Estimates only: a machine-learned model predicted what each named method would give, and no value below is a calculation or measurement. Some random noise has been added.

The relaxed separation work (lower of the values for leaving the impurity on the film or on the substrate) for Pd(111) on ZrO2(111) (baddeleyite structure) with a sheet density of 1.1e15 C atoms per cm² where the two meet (remark: not checked against measurements), according to surrogate r2SCAN, is about 0.5 J/m2.
According to surrogate r2SCAN+rVV10, the work of separation after relaxation for a layer of Ag(001) on a substrate of rock salt-type ZrN(001) with H at an areal density of 6.7 nm^-2 sandwiched between them (remark: this method has passed no lab check, and failed one on pairs that react) equals 1.8 J/m².
According to surrogate r2SCAN+rVV10, the relaxed interfacial work of separation for the interface between Na(110) and C54-type TiSi2(001) containing Mn impurities at 1.0e15 cm⁻² (remark: this method has passed no lab check, and failed one on pairs that react) equals about 1.63 J/m2.
For MoN(10-11) (δ-MoN structure) coated with W(110), with F at a dose of 1.3e15 cm^-2 at the boundary (remark: this method has passed no lab check, and failed one on pairs that react), the relaxed work of separation (impurity left on the energetically preferred surface) at the surrogate r2SCAN+rVV10 level of theory is 1.7 J/m2.
Density functional theory with surrogate r2SCAN puts the impurity-modified work of separation for the Ti(0001)/ZnF2(100) (rutile structure) stack with Zr at 1/2 monolayer coverage between the layers (remark: not checked against measurements) at 2.13 J/m².
The surrogate r2SCAN relaxed separation work (lower of the values for leaving the impurity on the film or on the substrate) for Pt3Sn(111) on InTaO4(010) (wolframite structure) with 0.15 ML of F between them (remark: not checked against measurements) is about 0.7 J/m2.
The work of separation (relaxed separated slabs minus the joined interface, per unit area, with the impurity on its preferred side) obtained with surrogate r2SCAN+rVV10 for Pt(001) on tetragonal zirconia-type HfO2(101) with an amount of B equivalent to 1/2 ML trapped beneath the film (remark: this method failed a lab check: a work of adhesion's change between two substrates) is about 1.87 J/m².
For the relaxed work of separation (impurity left on the energetically preferred surface) for the Ag(001)/delafossite-type PdCoO2(01-12) boundary decorated with N at a dose of 8.1e14 cm^-2 (remark: not checked against measurements), the surrogate r2SCAN value is about 0.25 J/m².
At the surrogate r2SCAN+rVV10 level, the film-substrate work of separation (including relaxation, with the impurity remaining on the surface where it is more stable) for the Cu(111)/molybdenum disilicide-type WSi2(001) boundary decorated with 3.6 Cl atoms per square nanometre (remark: this method has passed no lab check, and failed one on pairs that react) is about 1.0 J/m2.
The interfacial work of separation obtained with surrogate r2SCAN for La(001) on B-ended TiB2(0001) (aluminium diboride structure) with an amount of S equivalent to 1.29 ML between them (remark: not checked against measurements) is about 1.73 J/m2.
For the work of separation for the RuAl(110)/SrHfO3(001) (orthorhombic perovskite structure) interface with O at a dose of 3.2e14 cm^-2 (remark: this method failed a lab check: a work of adhesion's change between two substrates), the surrogate r2SCAN+rVV10 value is about 1.61 J/m².
If surrogate r2SCAN is used for the Sn(100)/ReB2(11-20) (rhenium diboride structure) boundary decorated with 6.2 Mg atoms per square nanometre (remark: not checked against measurements), the resulting relaxed interfacial work of separation is about 1.5 J/m2.
We consider TiAl(101) deposited over 2.7 atoms of S per square nanometre on β-YF3-type YF3(010) (remark: this method failed a lab check: a work of adhesion's change between two substrates), for which the surrogate r2SCAN+rVV10 interfacial work of separation is about 0.4 J/m2.
For Au(001)/β-YF3-type YF3(111) with Cr impurities at 1.2e15 cm⁻² between film and substrate (remark: this method failed a lab check: a work of adhesion's change between two substrates), the surrogate r2SCAN+rVV10 separation energy per unit area (after relaxation, impurity kept on the side that minimizes the energy) is 0.96 J/m2.
With surrogate r2SCAN, the relaxed separation energy per unit area for the Ag(001)/TiN(110) (rock salt structure) boundary decorated with 1/4 ML of B (remark: not checked against measurements) is 1.55 J/m2.
The entry for the interface between Au(111) and Ta-ended Ta2N(0001) (ε-Fe2N structure) containing B at 8.3 atoms per nm² (remark: not checked against measurements) records the surrogate r2SCAN relaxed work of separation (impurity left on the energetically preferred surface) as 2.5 J/m2.
Our surrogate r2SCAN estimate of the separation energy per unit area (after relaxation, impurity kept on the side that minimizes the energy) for the In(101)/YF3(111) (β-YF3 structure) interface after the addition of 11.8 H atoms per square nanometre (remark: not checked against measurements) is about 0.14 J/m2.
At the surrogate r2SCAN+rVV10 level, the relaxed interfacial work of separation for the Bi(0001)/RuB2(110) (ruthenium diboride structure) stack with 13.7 H atoms per square nanometre between the layers (remark: this method has passed no lab check, and failed one on pairs that react) is about 0.34 J/m2.
